Machine-learning estimates, not calculations

ML-predicted HSE06 run on polar orthorhombic HfO2, interstitial Cu next to interstitial Li finished: stabilization energy of the pair in Cu_i(+3) + Li_i(+1) → Cu_i–Li_i(+4) = -0.24 eV
ML-HSE06 run on 4H-SiC [P63mc], Br on the C sublattice next to B substituting for Si finished: Fermi-level-dependent binding energy at the conduction band's bottom = 1.25 eV